ML-r²SCAN gives tetragonal Pt₅IrSc₆ (#123) an interband imaginary permittivity ε″ at 5 eV of 18.5.
ML-r²SCAN gives tetragonal Cu₈SrAs₄ (#87) a bulk/shear modulus ratio of 3.10.